Surrogate-model predictions for materials that may not exist.

Formula & Symmetry & Case & Functional & Result \\
\hline
Ca₃PS₃Sc & P4/mmm & at 300 K & ML-r2SCAN+rVV10 & phonon thermal conductivity of the isotopically pure crystal 10.3 W m⁻¹ K⁻¹ \\
Ga₂GeS₈Y₂ & Cmc2₁ & at 300 K & ML-r²SCAN & phonon thermal conductivity of the isotopically pure crystal 2.23 W m⁻¹ K⁻¹ \\
Ag₂P₂S₆Zn & C2/c & - & ML-r2SCAN+rVV10 & isotropic average of the lattice thermal conductivity tensor at 300 K without isotopic disorder (phonon Boltzmann equation, r2SCAN meta-GGA) 0.91 W m⁻¹ K⁻¹ \\
Cu₂GeMgS₂Te₂ & Fmm2 & at 300 K & ML-r²SCAN & phonon thermal conductivity of the isotopically pure crystal 4.4 W m⁻¹ K⁻¹ \\
Cs₂PbSi & I4₁/a & temperature: 300 & ML-r2SCAN+rVV10 & isotropic average of the lattice thermal conductivity tensor at 300 K without isotopic disorder (phonon Boltzmann equation, r2SCAN meta-GGA) 0.261 W m⁻¹ K⁻¹ \\
CoLaS₆Te & I4/mcm & at 300 K & ML-r²SCAN & phonon thermal conductivity of the isotopically pure crystal 2.70 W m⁻¹ K⁻¹ \\
Ba₄PdSe₃ & Pm-3m & at 300 K & ML-r2SCAN+rVV10 & phonon thermal conductivity of the isotopically pure crystal 4.4 W m⁻¹ K⁻¹ \\
CoMgO₆Si₂ & C2/c & at 300 K & ML-r²SCAN & phonon thermal conductivity of the isotopically pure crystal 9.3 W m⁻¹ K⁻¹ \\
CoK₂O₄Th & P-1 & at 300 K & ML-r2SCAN+U & phonon thermal conductivity of the isotopically pure crystal 2.17 W m⁻¹ K⁻¹ \\
NaLi3HfSe4 & P-43m & at 300 K & ML-r2SCAN+rVV10 & phonon thermal conductivity of the isotopically pure crystal 1.85 W m⁻¹ K⁻¹ \\
Zr2O3Te & P-3m1 & at 300 K & ML-r2SCAN+rVV10 & phonon thermal conductivity of the isotopically pure crystal 8.9 W m⁻¹ K⁻¹ \\
Ca₄F₁₄InTl & P2/m & at 300 K & ML-r²SCAN & phonon thermal conductivity of the isotopically pure crystal 1.68 W m⁻¹ K⁻¹ \\
Cu₂MgS₄Si & Pmn2₁ & at 300 K & ML-r²SCAN & phonon thermal conductivity of the isotopically pure crystal 5.1 W m⁻¹ K⁻¹ \\
AlCdCuS₃ & Cm & at 300 K & ML-r²SCAN & phonon thermal conductivity of the isotopically pure crystal 5.7 W m⁻¹ K⁻¹ \\
S₄Sc₂Sn & Pnma & - & ML-r2SCAN+rVV10 & isotropic average of the lattice thermal conductivity tensor at 300 K without isotopic disorder (phonon Boltzmann equation, r2SCAN meta-GGA) 1.27 W m⁻¹ K⁻¹ \\
K5AuO4 & C2/m & at 300 K & ML-r²SCAN & phonon thermal conductivity of the isotopically pure crystal 2.47 W m⁻¹ K⁻¹ \\
H₉C₈ClO₃ & Fmm2 & at 300 K & ML-r²SCAN & phonon thermal conductivity of the isotopically pure crystal 1.48 W m⁻¹ K⁻¹ \\
Al₂PSb & I-42d & temperature: 300 & ML-r²SCAN & isotropic average of the lattice thermal conductivity tensor at 300 K without isotopic disorder (phonon Boltzmann equation, r2SCAN meta-GGA) 35 W m⁻¹ K⁻¹ \\
HoO₂Tl & R-3m & at 300 K & ML-r2SCAN+rVV10 & phonon thermal conductivity of the isotopically pure crystal 5.1 W m⁻¹ K⁻¹ \\
As₄Ge₂Sr₃ & P31c & - & ML-r²SCAN & isotropic average of the lattice thermal conductivity tensor at 300 K without isotopic disorder (phonon Boltzmann equation, r2SCAN meta-GGA) 2.96 W m⁻¹ K⁻¹ \\
GdKNaO₅Ta & P-1 & at 300 K & ML-r²SCAN & phonon thermal conductivity of the isotopically pure crystal 2.29 W m⁻¹ K⁻¹ \\
CaCd₇Cu₁₆O₃₂ & I4₁/amd & at 300 K & ML-r²SCAN & phonon thermal conductivity of the isotopically pure crystal 6.8 W m⁻¹ K⁻¹ \\
La₂O₇TiZr & P2/c & at 300 K & ML-r²SCAN & phonon thermal conductivity of the isotopically pure crystal 2.82 W m⁻¹ K⁻¹ \\
P4Al2S9 & P-3c1 & - & ML-r2SCAN+rVV10 & isotropic average of the lattice thermal conductivity tensor at 300 K without isotopic disorder (phonon Boltzmann equation, r2SCAN meta-GGA) 5.0 W m⁻¹ K⁻¹ \\
Cs2NdCl5 & Pnma & at 300 K & ML-r2SCAN+rVV10 & phonon thermal conductivity of the isotopically pure crystal 0.57 W m⁻¹ K⁻¹ \\
Ge₂HfLu₄O₁₂ & Pmmn & - & ML-r²SCAN & isotropic average of the lattice thermal conductivity tensor at 300 K without isotopic disorder (phonon Boltzmann equation, r2SCAN meta-GGA) 12.4 W m⁻¹ K⁻¹ \\
ZrTl8Re3F27 & Cmc21 & at 300 K & ML-r²SCAN & phonon thermal conductivity of the isotopically pure crystal 0.36 W m⁻¹ K⁻¹ \\
BaLiLuO₃ & Cmcm & at 300 K & ML-r²SCAN & phonon thermal conductivity of the isotopically pure crystal 4.2 W m⁻¹ K⁻¹ \\
Ba₂Ge₂MnOS₆ & P-42₁m & at 300 K & ML-r²SCAN & phonon thermal conductivity of the isotopically pure crystal 1.82 W m⁻¹ K⁻¹ \\
CoGa₂O₆Te & C2/c & at 300 K & ML-r2SCAN+U & phonon thermal conductivity of the isotopically pure crystal 7.5 W m⁻¹ K⁻¹ \\
CeS₅Sr₂Zn & C2/c & - & ML-r2SCAN+rVV10 & isotropic average of the lattice thermal conductivity tensor at 300 K without isotopic disorder (phonon Boltzmann equation, r2SCAN meta-GGA) 1.60 W m⁻¹ K⁻¹ \\
KPt₂Se₃ & P-3m1 & - & ML-r²SCAN & isotropic average of the lattice thermal conductivity tensor at 300 K without isotopic disorder (phonon Boltzmann equation, r2SCAN meta-GGA) 2.82 W m⁻¹ K⁻¹ \\